Approximate values: calculated results with some random noise added.

As for In0.4375Ga0.5625As/In0.25Al0.75As on InP(001), the electron barrier from In0.4375Ga0.5625As into In0.25Al0.75As with approximate HSE06 + spin-orbit coupling comes out at 0.8 eV.
For the junction between In0.0625Al0.6875Ga0.25As0.75Sb0.25 and In0.25Al0.375Ga0.375As on a (001) InP substrate, the approximate HSE06 + spin-orbit coupling electron barrier from In0.0625Al0.6875Ga0.25As0.75Sb0.25 into In0.25Al0.375Ga0.375As is -0.7 eV.
In the approximate r²SCAN+rVV10 with HSE06 band edges description of PbCl2(100) on a LiH(100) substrate, the hole barrier from PbCl2 into LiH is about -3.4 eV.
What does approximate r²SCAN+rVV10 with HSE06 band edges give for the electron barrier from CaO into AlAs of AlAs(110) on a CaO(100) substrate? -0.68 eV.
For the activation barrier for 3D migration (upper bound) of diffusion of interstitial As in monoclinic hafnium dioxide (P21/c, q=+3), approximate r²SCAN yields about 2.94 eV.
The p-type SBH that approximate r²SCAN with HSE06 band edges assigns to an YRh5/GaN(000-1) Schottky contact (remark: this method failed its lab check) is 2.28 eV.
For a system consisting of a pair made of N incorporated on the O sublattice and Mg incorporated on the Al sublattice in α-aluminium oxide (R-3c) (remark: Mg_Al–N_O(-2) is lower with its parts further apart), the approximate r²SCAN energy of the lowest-lying structure found with net charge -2 and pair distance 3.56 Å, referenced to the closest pair is -0.5 eV.
With approximate r²SCAN+rVV10 with HSE06 band edges, the electron barrier from HgCdTe2 into TmN for TmN(100) on a HgCdTe2(001) [zincblende (100)] substrate (remark: 4f levels left out) is about 0.4 eV.
The approximate r²SCAN functional places the grain-boundary segregation free energy ΔG_seg for Hg in Al at 500 K at -0.46 eV.
According to approximate r²SCAN, the activation barrier for 3D migration (upper bound) for diffusion of interstitial Cu in rhombohedral lithium tantalate (R3c, q=+2, unpaired electrons: 1) equals 1.8 eV.
Evaluating the (1-/0) charge transition level below the CBM for Zn on Cu's site next to a vacancy of O in Cu2O (Pn-3m) with approximate HSE gives about 0.5 eV.
Density functional theory with approximate r²SCAN (Ansatz, on VASP's structure, k points: 4) puts the segregation energy relative to the bulk for B for Si in plane 5 (site 2, with 4 Si as neighbours) at a contact of amorphous Ti0.50Si0.50 on Si, sample 10 at about -0.3 eV.
Method: approximate r²SCAN+rVV10 with HSE06 band edges; property: electron barrier from WS2 into Mo0.75W0.25Te2; structure: a vertical Mo0.75W0.25Te2/WS2 heterostructure of monolayers; value: about 0.44 eV.
